Sc6Ru5Rh (space group Immm, no. 71)
functional: ML-r2SCAN meta-GGA
Drude plasma frequency: 6.30 eV

Sr12Zr3PtN4 (space group P2/m, no. 10)
functional: ML-r2SCAN+rVV10
Drude plasma frequency: 1.63 eV

CoNiZnSn (space group F-43m)
functional: ML-r2SCAN meta-GGA
Drude plasma frequency: 5.81 eV

Zr3In7 (space group C2/m, no. 12)
functional: ML-r2SCAN meta-GGA
Drude plasma frequency: 3.58 eV

GdHf4Zr16Fe5Rh2 (space group Pmmn, no. 59)
functional: ML-r2SCAN, from the Fermi surface
mean intraband plasma frequency: 2.18 eV

Nb5Fe6Ga (space group Immm, no. 71)
functional: ML-r2SCAN meta-GGA
Drude plasma frequency: 2.62 eV

Ti2Mn3Sc (space group R-3m)
functional: ML-r2SCAN meta-GGA
Drude plasma frequency: 2.60 eV

La8Co4P14Ru15 (space group Pnma, no. 62)
functional: ML-r2SCAN meta-GGA
Drude plasma frequency: 1.62 eV

SrIr3Si (space group P4/nmm, no. 129)
functional: ML-r2SCAN meta-GGA
Drude plasma frequency: 3.38 eV

Ba2NiTaO6 (space group Fm-3m, no. 225)
functional: ML-r2SCAN+U
Drude plasma frequency: 2.18 eV

Zr6Cr3GePb2C3 (space group R3m, no. 160)
functional: ML-r2SCAN meta-GGA
Drude plasma frequency: 2.11 eV

SrAuSi3 (space group I4mm, no. 107)
functional: ML-r2SCAN meta-GGA
Drude plasma frequency: 5.20 eV

Sc8NiPt2 (space group C2/m)
functional: ML-r2SCAN meta-GGA
Drude plasma frequency: 1.70 eV

Sc6Sb5Te (space group C2/m)
functional: ML-r2SCAN+rVV10
Drude plasma frequency: 3.12 eV

Y3Zn3CdAgPt2 (space group R-3m, no. 166)
functional: ML-r2SCAN meta-GGA
Drude plasma frequency: 4.12 eV

LaHfO (space group P-3)
functional: ML-r2SCAN+rVV10, from the Fermi surface
mean intraband plasma frequency: 2.31 eV

Ag5Li7 (space group Pm)
functional: ML-r2SCAN meta-GGA
Drude plasma frequency: 5.77 eV

AgAu4 (space group Cmcm)
functional: ML-r2SCAN meta-GGA
Drude plasma frequency: 8.07 eV

Hf5ZnAl4 (space group P4/mmm, no. 123)
functional: ML-r2SCAN meta-GGA
Drude plasma frequency: 4.43 eV

SrMg2CoIn (space group P4/mmm, no. 123)
functional: ML-r2SCAN meta-GGA
Drude plasma frequency: 2.27 eV

TaFe5 (space group F-43m, no. 216)
functional: ML-r2SCAN meta-GGA
Drude plasma frequency: 3.51 eV

SrNiIrB2 (space group I-4m2, no. 119)
functional: ML-r2SCAN, from the Fermi surface
mean intraband plasma frequency: 3.76 eV

Y6Ta3MoW2N15 (space group P4/mmm, no. 123)
functional: ML-r2SCAN meta-GGA
Drude plasma frequency: 3.37 eV

Fe2ReIn (space group Cmcm)
functional: ML-r2SCAN meta-GGA
Drude plasma frequency: 2.79 eV

Nb2Al2TlBiPt4 (space group P-6m2, no. 187)
functional: ML-r2SCAN meta-GGA
Drude plasma frequency: 3.34 eV

Hf6Zr5Mn4In3Sn3 (space group P63mc, no. 186)
functional: ML-r2SCAN meta-GGA
Drude plasma frequency: 1.59 eV

Ti3MnCN (space group C2/m)
functional: ML-r2SCAN meta-GGA
Drude plasma frequency: 2.31 eV

Sc4Rh3Pt (space group R-3m, no. 166)
functional: ML-r2SCAN meta-GGA
Drude plasma frequency: 5.39 eV

LaYIr2Ga2 (space group P-3m1, no. 164)
functional: ML-r2SCAN meta-GGA
Drude plasma frequency: 4.49 eV

Sc2Ti4V3 (space group Cm, no. 8)
functional: ML-r2SCAN, from the Fermi surface
mean intraband plasma frequency: 1.65 eV

MnBRu3Pt3Rh5 (space group P2)
functional: ML-r2SCAN meta-GGA
Drude plasma frequency: 3.44 eV

Hf4AlP3 (space group P63/mmc)
functional: ML-r2SCAN, from the Fermi surface
mean intraband plasma frequency: 2.89 eV